Estimated by a model fitted to DFT

When rhombohedral RbTmO2(10-14) covered by monoclinic TaS3(10-1) is calculated with ML-r2SCAN+rVV10 (remark: this method failed a lab check: work of separation), the work of separation W_sep is 0.57 J/m2. When I-4 Zr3Te(100) on Fm-3m VN(100) is calculated with ML-r2SCAN+rVV10, the work of separation W_sep is 2.42 J/m2. When trigonal SiO2(01-11) covered by tetragonal NbP(001) is calculated with ML-r2SCAN+rVV10 (remark: this method failed a lab check: work of separation), the work of separation W_sep is 2.99 J/m2. When Ca(001) on LaScO3(001) (orthorhombic perovskite structure) is calculated with ML-r2SCAN+rVV10 (remark: this method failed a lab check: a work of adhesion's change between two substrates), the work of separation W_sep is 1.22 J/m2. We ran ML-r2SCAN+rVV10 on orthorhombic Ca2Sn(100) covered by orthorhombic AlGaN2(010) [wurtzite (10-10)] and found that its work of separation W_sep is 1.7 J/m2. We ran ML-r2SCAN+rVV10 on cubic GaAs(100) covered by cubic ZrRh3(100) (remark: this method failed a lab check: work of separation) and found that its work of separation W_sep is 3.55 J/m2. We ran ML-r2SCAN+rVV10 on hexagonal Ti(0001) covered by B20 PdGa(111) and found that its work of separation W_sep is 4 J/m2. We ran ML-r2SCAN+rVV10 on orthorhombic CaAg(001) covered by tetragonal BaNb4O6(001) and found that its work of separation W_sep is 1.59 J/m2. We ran ML-r2SCAN+rVV10 on Ti(0001)/TaN-terminated ε-Fe2N-structured Ta2N(−12−11) (remark: this method has passed no lab check, and failed one on pairs that react) and found that its work of separation W_sep is 4.46 J/m2. We ran ML-r2SCAN+rVV10 on hexagonal Nb5N6(0001) covered by cubic YMg(100) and found that its work of separation W_sep is 2.85 J/m2. When tetragonal NiSi3P4(102) covered by monoclinic Ta6S(10-1) is calculated with ML-r2SCAN+rVV10 (remark: this method failed a lab check: work of separation), the work of separation W_sep is 2.74 J/m2. When cubic DyH2(110) covered by bcc Nb(100) is calculated with ML-r2SCAN+rVV10, the work of separation W_sep is 2.24 J/m2. When chalcopyrite-type CuPN2(110) covered by tetragonal Sn(100) is calculated with ML-r2SCAN+rVV10 (remark: this method failed a lab check: work of separation), the work of separation W_sep is 1.18 J/m2. We ran ML-r2SCAN+rVV10 on AlB2-type YbSi2(11-20) covered by cubic Mo3Ge(111) and found that its work of separation W_sep is 3.56 J/m2. When CuAu(101)/Ta-terminated TaN(0001) (tungsten carbide type) is calculated with ML-r2SCAN+rVV10 (remark: this method has passed no lab check, and failed one on pairs that react), the work of separation W_sep is 4.3 J/m2. We ran ML-r2SCAN+rVV10 on cubic HfN(100) covered by hexagonal Zn(0001) and found that its work of separation W_sep is 1.77 J/m2. When fcc Rh(100) covered by α-Pt2Si(112) is calculated with ML-r2SCAN+rVV10, the work of separation W_sep is 4.06 J/m2. When antiperovskite Ti3AlN(110) covered by bcc Na(110) is calculated with ML-r2SCAN+rVV10, the work of separation W_sep is 1.11 J/m2. When cubic SrTl(110) covered by cubic CoSi2(111) is calculated with ML-r2SCAN+rVV10, the work of separation W_sep is 2 J/m2. We ran ML-r2SCAN+rVV10 on Fd-3m ZnGa2O4(110) on Pnma LaScO3(100) and found that its work of separation W_sep is 2.75 J/m2. We ran ML-r2SCAN+rVV10 on Li(110) on HfSiO4(101) (zircon structure) (remark: this method failed a lab check: a work of adhesion's change between two substrates) and found that its work of separation W_sep is 1.86 J/m2. We ran ML-r2SCAN+rVV10 on C2/m Nb6C5(11-1) on R-3m RbNdO2(0001) (remark: this method failed a lab check: work of separation) and found that its work of separation W_sep is 0.65 J/m2. When Pt(111)/anti-anatase-structured Mo2N(101) is calculated with ML-r2SCAN+rVV10 (remark: this method has passed no lab check, and failed one on pairs that react), the work of separation W_sep is 3.96 J/m2. We ran ML-r2SCAN+rVV10 on cubic Nb3Ge(100) covered by hexagonal Re(0001) and found that its work of separation W_sep is 4.47 J/m2.